## film of NiF<sub>2</sub> (110) (P4<sub>2</sub>/mnm) on AlP (110) (F-43m)
ML-r²SCAN+rVV10 with HSE06 band edges results
valence band offset of NiF<sub>2</sub> with respect to AlP: -2.61 eV

## Dy (10-11) (P6<sub>3</sub>/mmc)/Ba<sub>2</sub>SnO<sub>4</sub> (001) (I4/mmm)
ML-r²SCAN+rVV10 with HSE06 band edges results
remark: this method failed a lab check; 4f levels left out
Schottky barrier Φ<sub>n</sub>: 0.13 eV

## Cr<sub>2</sub>ON (Ima2, no. 46)
ML-DFT (r2SCAN) results
predicted bandgap energy: 0.00 eV

## Co<sub>3</sub>OF<sub>5</sub> (Cm, no. 8)
ML-r²SCAN+U results
m<sub>h</sub>*: 15.2 mₑ